Estimates only: a machine-learned model predicted what each named method would give, and no value below is a calculation or measurement. Some random noise has been added.

Next is an overlayer of Cr(110) on Zr-terminated 211 MAX-type Zr$_{2}$SnC(0001) with F at a coverage of 3/4 ML at the buried interface (remark: not checked against measurements), where surrogate DFT-r2SCAN puts the relaxed work of separation (cost per unit area of detaching the film, with the impurity on the more favourable face) at 0.5 J/m^2.
The surrogate DFT-HSE06 Eb (energy cost of separating the pair) for neutral pair from neutral constituents for the Va_{Ce}-Be_{Ce} associate in ceria (cerium(IV) oxide) is -0.40 eV.
With exchange and correlation described by surrogate r²SCAN+rVV10, the work of separation after relaxation for an overlayer of Ag(111) on rock salt-type TiN(110) with Mg at 11.2 atoms per nm² at the buried interface (remark: this method has passed no lab check, and failed one on pairs that react) is about 2.36 J/m^2.
This section concerns a nearest-neighbor Fe_Zn–Bi_S pair in zincblende ZnS (F-43m, #216), whose pair binding energy (neutral defects, energy cost of separating the pair) in surrogate DFT-HSE06 is about 3.40 eV.
Here the work of separation (relaxed, with the impurity staying on whichever surface gives the lower energy) for the Rh(001)/orthorhombic perovskite-type LaScO$_{3}$(100) interface after the addition of F impurities at 6.6e14 cm⁻² (remark: not checked against measurements) is given by surrogate DFT-r2SCAN as about 2.10 J/m^2.
If you need the association energy (neutral defects, energy cost of separating the pair) for the (N_Si–Se_Si) defect complex in zinc-blende SiGe (atomically ordered alloy), surrogate DFT-HSE06 gives 1.1 eV.
With exchange and correlation described by surrogate r²SCAN+rVV10, the relaxed separation energy per unit area for a layer of Au(111) on a substrate of O-terminated delafossite-type PtCoO$_{2}$(0001) with S at 8.3 atoms per nm² sandwiched between them (remark: this method has passed no lab check, and failed one on pairs that react) is 1.3 J/m^2.
System: a Sc atom occupying a Ge lattice site complexed with a Sb atom occupying a Si lattice site in zincblende SiGe (F-43m, an ordered alloy); functional: surrogate DFT-HSE06; E_b for neutral pair from neutral constituents (> 0 is attractive): 1.9 eV.
With surrogate DFT-HSE06, the E_bind (neutral pair from neutral constituents, energy released on pairing) for the complex formed by the niobium interstitial and the platinum interstitial in alpha-quartz silicon(IV) oxide (P3_221) is 2.81 eV.
The surrogate r²SCAN+rVV10 value of the impurity-modified work of separation for W(110) on andalusite-type Al$_{2}$SiO$_{5}$(001) with P at 3.3 atoms per nm² between them (remark: this method failed a lab check: a work of adhesion's change between two substrates) is 1.5 J/m^2.
For a system consisting of Rh(111) deposited over Zr at a coverage of 1/4 ML on Pt-terminated delafossite-type PtCoO$_{2}$(0001) (remark: not checked against measurements), the surrogate DFT-r2SCAN relaxed film-substrate work of separation is 4.0 J/m^2.
Next is a pair made of a platinum-on-aluminum substitution and a hydrogen-on-oxygen substitution in θ-aluminum(III) oxide, where surrogate DFT-HSE06 puts the E_bind (neutral pair from neutral constituents, energy released on pairing) at 0.97 eV.
In this work, the segregation energy per dopant atom for B substituting for Si sitting between the Ni$_{3}$Ge film and the Si(111) surface (remark: an idealized interface) at the surrogate DFT-r2SCAN level is -0.6 eV.
Within the surrogate DFT-HSE06 approximation, the binding energy (positive if they attract) (between neutral defects) for a pair made of interstitial zinc and interstitial lithium in zinc-blende Si0.5Ge0.5 (ordered arrangement of the alloy atoms) takes the value about 0.8 eV.
